Estimates, from a fitted model

# ML-estimated energy gap [electronvolts]; ML-estimated thermal conductivity [W m⁻¹ K⁻¹]
K2AgBr2I is 3.4 0.412
CsInSi0.8Sn1.2S6 is 2.8 0.72
Sb2S2.5Se0.5 is 1.5 1.03
SrLa6Cd4SiS16 is 2.7 0.88
Al2ZnSe2.8S1.2 is 3.6 2.87
NiB2O6 (#136) is 1.9 14.2
Ca0.01Ba0.99Rb2GeSe4 is 2.7 0.74
Ge0.97Sn0.03S is 1.6 1.58
Te0.6Se0.4O2 is 3.6 1.52
Ga0.5Zn0.5N is 2.6 34.8
KYbIrSe4 is 0.54 1.17
Cs0.5Rb0.5Cd4Ga5Te12 is 1.6 0.79
Pb4SnGa5S12 is 2.2 0.77
FeGdSbO is 0.26 3.01
Rb2Sn(SbO3)2 is 3.4 1.58
Tl2TeSe0.1S2.9 (#62) is 1.5 0.444
Au0.2Ga0.8P is 1.4 3.74
Rb0.04Ag2.96P is 1.0 16.0
Ga1.9Cu0.1Se2.8 is 2.0 2.14
Hg3Ti2K2S8 (#41) is 2.2 0.63
KAsS2 is 2.2 1.51
SnRbCs2P3S9 is 2.8 0.58
TbAg3S3 is 1.7 0.498
Tb0.9Lu0.1VO4 is 3.6 7.3